Estimated by a model fitted to DFT

When ZrRh$_{3}$ (100) on a CuInSe$_{2}$ (101) substrate is calculated with estimated r2SCAN+rVV10 (remark: this method failed a lab check: work of separation), the ideal work of separation is 2.6 J m-2.
We ran estimated r2SCAN+rVV10 on TaNi$_{3}$ (001) on a LaGa$_{2}$ (0001) substrate and found that its ideal work of separation is 3.54 J m-2.
When TiSi$_{2}$ (001) [Fddd] on a Ta$_{2}$N (0001) substrate is calculated with estimated r2SCAN+rVV10, the ideal work of separation is 4.88 J m-2.
We ran estimated r2SCAN+rVV10 on A15 W (110) on a Cs$_{2}$SnCl$_{6}$ (100) substrate (remark: this method failed a lab check: work of separation) and found that its ideal work of separation is 0.54 J m-2.